Estimated by a model fitted to DFT

Crystal, Method, Remark, Work of separation W_sep [J/m²]
face-centered cubic Al(110) on an orthorhombic Ca3SiO(001) substrate, ML-estimated r2SCAN+rVV10, this method failed a lab check: work of separation, 1.53
cubic V3Sb(111) on a hexagonal CaAgP(10-10) substrate, ML-estimated r2SCAN+rVV10, this method failed a lab check: work of separation, 2.75
hexagonal MgB2(10-11) on a cubic LaSe(100) substrate, ML-estimated r2SCAN+rVV10, -, 1.29
orthorhombic HfSi(110) on a tetragonal KAlF4(001) substrate, ML-estimated r2SCAN+rVV10, this method failed a lab check: work of separation, 0.45
Fm-3m Co2MnAl(100) on Fm-3m Ag(111), ML-estimated r2SCAN+rVV10, -, 2.77
A15 Nb3Te(100) on a cubic MgPd(110) substrate, ML-estimated r2SCAN+rVV10, -, 2.37
tetragonal Ba2Nb5O9(001) on a cubic CaSe(100) substrate, ML-estimated r2SCAN+rVV10, this method failed a lab check: work of separation, 1.39
Pm-3n Mo3Ga(111) on P63/mmc GaS(0001), ML-estimated r2SCAN+rVV10, this method failed a lab check: work of separation, 1.24
cubic YP(100) on an orthorhombic Ir3Si4(100) substrate, ML-estimated r2SCAN+rVV10, -, 1.54
monoclinic TaSe3(001) on a cubic V3Sb(110) substrate, ML-estimated r2SCAN+rVV10, -, 3.26
hexagonal WC(10-10) on a cubic VH2(110) substrate, ML-estimated r2SCAN+rVV10, -, 4.36
hexagonal ScB2(11-20) on a face-centered cubic Pd(110) substrate, ML-estimated r2SCAN+rVV10, -, 4.4